Surrogate-model predictions for materials that may not exist:

ML-r2SCAN gives Zn2SiO4 [I-42m] a highest polar longitudinal frequency of 991 cm-1. ML-r2SCAN and HSE06 predicts that rhombohedral CoGdSr3S6 [R-3c, #167] has a highest polar longitudinal frequency of 331 cm-1. ML-r2SCAN+U and HSE06 predicts that orthorhombic WZrMn2O8 [Cmmm, #65] has a highest polar longitudinal frequency of 855 cm-1. ML-r2SCAN+U and HSE06 predicts that orthorhombic RbPdH2P2O6 [Cmc2_1, #36] has a highest polar longitudinal frequency of 2844 cm-1. ML-r2SCAN+rVV10 and r2SCAN gives triclinic Y6K2As2SO12 [P-1, #2] a highest polar longitudinal frequency of 788 cm-1. ML-r2SCAN and r2SCAN+rVV10 predicts that hexagonal HgCs3Fr3Se4 [P6_3mc, #186] has a highest polar longitudinal frequency of 166 cm-1. ML-r2SCAN predicts that La11FeAs4WS3O24 [P2/c] has a highest polar longitudinal frequency of 829 cm-1. ML-r2SCAN+rVV10 and r2SCAN predicts that orthorhombic Sb2Se2S [Pnma, #62] has a highest polar longitudinal frequency of 312 cm-1. ML-r2SCAN predicts that MgAl4O7 [C2/c] has a highest polar longitudinal frequency of 1022 cm-1. ML-r2SCAN+U and HSE06 gives orthorhombic Fe9ZnNb4Sr8O34 [Cmmm, #65] a highest polar longitudinal frequency of 793 cm-1. ML-r2SCAN and r2SCAN+rVV10 predicts that monoclinic Pb7K5CsCl20 [Cm, #8] has a highest polar longitudinal frequency of 231 cm-1. ML-r2SCAN+rVV10 and r2SCAN predicts that monoclinic Al2Be3S6 [C2/c, #15] has a highest polar longitudinal frequency of 661 cm-1.